Estimates from a network trained on simulations for materials that may not exist (not calculations)

We ran ML-r²SCAN on FeCo3P3 (C2/m) and found that its density is 6.85 g/cm³.
When TmPtGa (P-62m) is calculated with ML-r²SCAN, the states at the Fermi level is 0.589 per eV per atom.
When Na7Sr3Bi3S4I2O6 (P2) is calculated with ML-HSE06, the predicted band gap with spin-orbit coupling is 2.58 eV.
We ran ML-r²SCAN on PrTiF7 (P2_1) and found that its size of hydrostatic d is 3.77 pC/N.